Learned estimates of DFT results for possibly hypothetical materials (not first-principles results)

[ML-r²SCAN] amorphous Ta59Si27Y14 oxide (remark: a learned potential made the glass): static dielectric constant = 13.0
[ML-r²SCAN] amorphous Nb23Ga19P26Ti32 (remark: a learned potential made the glass): static dielectric constant = 18.3
[ML-r²SCAN] amorphous Si38Zn26Al19W17 oxide (remark: a learned potential made the glass): static dielectric constant = 6.99
[ML-r²SCAN] a-La0.55Al0.28Zr0.17OxNy (N/(N+O) = 0.16) (remark: a learned potential made the glass): static dielectric constant = 21.9
[ML-r²SCAN] a-Si0.58Ba0.42OxNy (N/(N+O) = 0.32) (remark: a learned potential made the glass): static dielectric constant = 11.5
[ML-r²SCAN] a-Al0.68Si0.14Hf0.11La0.07OxNy (N/(N+O) = 0.17) (remark: a learned potential made the glass): static dielectric constant = 10.9
[ML-r²SCAN] amorphous Hf24Si7Zr2.3O66.7 (remark: a learned potential made the glass): static dielectric constant = 15.2
[ML-r²SCAN] a-In0.4Al0.23Sn0.21Ga0.16O1.605 (remark: a learned potential made the glass): static dielectric constant = 13.5
[ML-r²SCAN] a-P14Se79Te7 (remark: a learned potential made the glass): static dielectric constant = 11.4
[ML-r²SCAN] a-Mg0.77Nb0.13Sc0.05Zr0.05O1.27 (remark: a learned potential made the glass): static dielectric constant = 14.1
[ML-r²SCAN] a-Ge35Sb6Se28Si31 (remark: a learned potential made the glass): static dielectric constant = 16.4
[ML-r²SCAN] a-Te0.75Mg0.25O1.75 (remark: a learned potential made the glass): static dielectric constant = 17.4
[ML-r²SCAN] a-Ge10Sb17Se61Te12 (remark: a learned potential made the glass): static dielectric constant = 17.6
[ML-r²SCAN] a-Hf0.46Zr0.3Al0.19Ba0.05OxNy (N/(N+O) = 0.28) (remark: a learned potential made the glass): static dielectric constant = 20.7
[ML-r²SCAN] a-Hf0.62Nb0.22La0.12Y0.04O2.03 (remark: a learned potential made the glass): static dielectric constant = 20.8
[ML-r²SCAN] a-Ta0.9Mg0.06Hf0.04O2.39 (remark: a learned potential made the glass): static dielectric constant = 18.7
[ML-r²SCAN] a-Ta0.61Nb0.25Hf0.14O2.43 (remark: a learned potential made the glass): static dielectric constant = 19.3
[ML-r²SCAN] a-La0.39Zr0.36Hf0.25O1.805 (remark: a learned potential made the glass): static dielectric constant = 23.3
[ML-r²SCAN] a-Al0.35Hf0.35Si0.16Ti0.14O1.825 (remark: a learned potential made the glass): static dielectric constant = 12.7
[ML-r²SCAN] a-Se30Si28Te42 (remark: a learned potential made the glass): static dielectric constant = 8.9
[ML-r²SCAN] amorphous Al63N34H3 at 2.889 g/cm³ (remark: a learned potential made the glass): static dielectric constant = 12.3
[ML-r²SCAN] a-Si0.89Ta0.11OxNy (N/(N+O) = 0.17) (remark: a learned potential made the glass): static dielectric constant = 5.45
[ML-r²SCAN] a-Ge3Sb32Se65 (remark: a learned potential made the glass): static dielectric constant = 24.1
[ML-r²SCAN] a-Hf0.6In0.3Si0.1O1.85 (remark: a learned potential made the glass): static dielectric constant = 16.5